# Neural-network predictions for known or invented materials (not first-principles results)

tetragonal Pd4Se (001) on top of tetragonal ZrO2 (001)
functional: ML-r2SCAN+rVV10
remark: this method failed a lab check
interface separation energy: 1.31 J/m2

amorphous Si0.71Sc0.23Al0.06O1.304N0.368
functional: an ML model of a learned potential
dens.: 2.76 g cm⁻³